Machine-learning estimates, not calculations

{"formula": "monoclinic O₂Zr", "sg": "P2₁/c, monoclinic", "case": "complex of a Be interstitial defect and a C atom occupying an O lattice site (Beᵢ–C_O)", "xc": "estimated HSE06", "remark": "shallow levels aren't counted", "(6+/0) defect level above the top of the valence band [eV]": 2.4}
{"formula": "hexagonal La₂O₃", "sg": "P-3m1, trigonal", "case": "complex of a Na interstitial defect and a Ni atom occupying a La lattice site (Naᵢ–Ni_La)", "xc": "ML-estimated HSE06", "remark": "shallow levels aren't counted", "(+/0) defect level above the top of the valence band [eV]": 1.09}
{"formula": "monoclinic HfO2", "sg": "P21/c", "case": "Al on Hf's site next to interstitial Cu", "xc": "ML-HSE06", "remark": "shallow levels aren't counted", "(+/0) defect level above the top of the valence band [eV]": 2.87}
{"formula": "theta-Al₂O₃", "case": "complex of a Ca atom occupying an Al lattice site and a Ba atom occupying an Al lattice site (Ca_Al–Ba_Al)", "xc": "ML-estimated HSE06", "remark": "shallow levels aren't counted", "(+/0) defect level above the top of the valence band [eV]": 0.67}
{"formula": "zinc-blende GaAs", "sg": "F-43m", "case": "S on As's site next to Ta on Ga's site", "xc": "surrogate HSE06", "remark": "shallow levels aren't counted", "(+/0) defect level above the top of the valence band [eV]": 1.35}
{"formula": "HfO₄Zr", "sg": "Pc, monoclinic", "case": "complex of a Fe atom occupying a Zr lattice site and a Ba atom occupying a Hf lattice site (Fe_Zr–Ba_Hf), an ordered alloy", "xc": "ML-estimated HSE06", "remark": "shallow levels aren't counted", "(3−/4−) defect level above the top of the valence band [eV]": 3.6}
{"formula": "4H-CSi", "sg": "P6₃mc, hexagonal", "case": "complex of a Ge atom occupying a C lattice site and an Au atom occupying a C lattice site (Ge_C–Au_C)", "xc": "ML-HSE06", "remark": "shallow levels aren't counted", "(0/−) defect level above the top of the valence band [eV]": 1.56}
{"formula": "wurtzite GaN", "sg": "P63mc", "case": "Ge on Ga's site next to Hf on Ga's site", "xc": "surrogate HSE06", "remark": "shallow levels aren't counted", "(2+/0) defect level above the top of the valence band [eV]": 3.19}